Surrogate-model predictions for materials that may not exist (not first-principles results).

We ran ML-r2SCAN, quasi-harmonic to first order on Sc2MgRh3 (space group P4/mmm, #123) and found that its mean linear thermal expansion at 300 K by r2SCAN is 9.9 10⁻⁶/K.
We ran ML-r2SCAN, quasi-harmonic to first order on Hf9ZnBi2As6 (space group Immm, #71) and found that its mean linear thermal expansion at 300 K by r2SCAN is 9.8 10⁻⁶/K.
When Y2CoB6 (space group Pbam, #55) is calculated with ML-r2SCAN, quasi-harmonic to first order, the mean linear thermal expansion at 300 K by r2SCAN is 6.8 10⁻⁶/K.
When Pt3Si (space group Pm-3m) is calculated with ML-r2SCAN+rVV10, quasi-harmonic to first order, the mean linear thermal expansion at 300 K by r2SCAN is 10.6 10⁻⁶/K.
When Al3Mo2W2 (space group P1, #1) is calculated with ML-r2SCAN, quasi-harmonic to first order, the mean linear thermal expansion at 300 K by r2SCAN is 6.8 10⁻⁶/K.
We ran ML-r2SCAN, quasi-harmonic to first order on TiV2C2 (space group C2/c, #15) and found that its mean linear thermal expansion at 300 K by r2SCAN is 5.0 10⁻⁶/K.
When FeSi2 (space group P6_222, #180) is calculated with ML-r2SCAN, quasi-harmonic to first order, the mean linear thermal expansion at 300 K by r2SCAN is 7.9 10⁻⁶/K.
We ran ML-r2SCAN, quasi-harmonic to first order on VMoC (space group P31m) and found that its mean linear thermal expansion at 300 K by r2SCAN is 5.4 10⁻⁶/K.